Properties predicted by machine learning for real and hypothetical materials (not first-principles results):

Task: estimate the ML-r2SCAN result for a (101̄1)-oriented AsGeInO₆ surface (P3̄1c).
Answer: ionization potential 7.66 eV

Q: What does ML-r2SCAN+rVV10 give for a (0001)-oriented AuPSe₃ surface (R3̄)?
A: The ionization potential is 5.48 eV.

Task: estimate the ML-r2SCAN+rVV10 result for a (112̄0)-oriented InScSe₄Zn surface (R3m).
Answer: ionization potential 5.78 eV

Q: What does ML-r2SCAN+U give for the (211) surface of PbMgCdO4 (Imma)?
A: The ionization potential is 6.11 eV.

Q: What does ML-r2SCAN give for the (11-1) surface of PrAgSe2 (P21/c) (remark: 4f levels left out)?
A: The ionization potential is 5.22 eV.

Task: estimate the ML-r2SCAN result for a (011)-oriented AgMo₃Nb₈O₃₂ surface (P1).
Answer: ionization potential 7.82 eV

Task: estimate the ML-r2SCAN result for a (112̄0)-oriented Hf₅O₃₆SnSr₂₄ surface (P3̄).
Answer: ionization potential 4.05 eV

Q: What does ML-r2SCAN+U give for the (01-12) surface of ZnHfF6 (R-3)?
A: The ionization potential is 10.11 eV.

Task: estimate the ML-r2SCAN+rVV10 result for a (101̄0)-oriented C₆GeK₂N₆ surface (P3̄1m).
Answer: ionization potential 8.04 eV

Q: What does ML-r2SCAN give for a (0001)-oriented GeIn₂Se₂ surface (P3̄m1)?
A: The ionization potential is 5.62 eV.

Task: estimate the ML-r2SCAN+rVV10 result for the (102) surface of Ca12Mg6Sb4As2Se9 (C2/m).
Answer: ionization potential 3.89 eV

Task: estimate the ML-r2SCAN result for a (110)-oriented N₂O₃Sn₃ surface (Cmc2₁).
Answer: ionization potential 6.18 eV